| crystal | space group | method | predicted Eg (direct) [eV] |
|---|---|---|---|
| lithium metathioborate | P6222 | ML-GW (G0W0 from r²SCAN) | 4.7 |
| Ca3V2Si4O14 | C2/c | ML-r²SCAN+U | 1.4 |
| Ni2GaSbO6 | R3 | ML-HSE06 | 3.4 |
| CaEu2Ti2O8 | R-3m | ML-HSE06 | 3.4 |
| ZrC2 | Pnma | ML-r2SCAN | 0.5 |
| TlFeO2 | Pna21 | ML-HSE06 | 3.3 |
| MgSi2P2 | P41212 | ML-HSE06 | 1.9 |
| V6Ni2P2W3O23 | P4mm | ML-r²SCAN+U | 1.0 |
| Ba2SnGe2OS6 | P-421m | ML-HSE06 | 2.7 |
| VP2O7 | C2/c | ML-r²SCAN+U | 2.6 |
| barium tantalum oxynitride | Pmc21 | ML-HSE06 | 2.4 |
| InCrCl2F2 | Pca21 | ML-HSE06 | 2.4 |
| Li10In5Ga2B3S20 | I-4 | ML-r2SCAN | 3.1 |
| TcPO2F8 | P21/c | ML-HSE06 | 4.3 |
| Na2Co2(SO4)3 | P212121 | ML-HSE06 | 5.0 |
| C10H12N2O4Co | P2/c | ML-HSE06 | 3.8 |